At the ML-HSE06 level, orthorhombic La₂RhS₃ in Fmmm shows a predicted electronic band gap of 0.00 eV.